Surrogate-model predictions for known or invented materials

According to ML-r2SCAN meta-GGA, Fr3IrF6 (space group C2/m) has an electronic permittivity by r2SCAN of 2.56. According to ML-HSE06 hybrid DFT, CrAu7O24 (space group Pmmn) has an electronic permittivity of 5.18. According to ML-HSE06 hybrid DFT, Zr2FePtSb2 (space group I-42d) has an electronic permittivity of 16.4. At the ML-r²SCAN and r²SCAN+rVV10 level, Cs4Sr3CdP4 (space group R3m) shows an electronic permittivity of 5.79. At the ML-r2SCAN meta-GGA level, LaAgGeTe3 (space group P21/m) shows an electronic permittivity by r2SCAN of 13.7. At the ML-r2SCAN meta-GGA level, Mg2In6AsPSe8 (space group P1) shows an electronic permittivity of 6.69. According to ML-r2SCAN meta-GGA, Sr3GeO5 (space group P21) has an electronic permittivity of 3.23. According to ML-r2SCAN meta-GGA, Na2Sn(BO3)2 (space group R-3) has an electronic permittivity of 2.80. According to ML-r2SCAN meta-GGA, Ba8Ti2Sn3O18 (space group P1) has an electronic permittivity by r2SCAN of 4.18. According to ML-r2SCAN meta-GGA, KGaSe2 (space group I4/mcm) has an electronic permittivity by r2SCAN of 5.04. At the ML-r²SCAN and r²SCAN+rVV10 level, Au2HfS3 (space group P-3m1) shows an electronic permittivity of 8.5. According to ML-r2SCAN meta-GGA, RbZn4As3 (space group P4/mmm) has an electronic permittivity by r2SCAN of 10.0.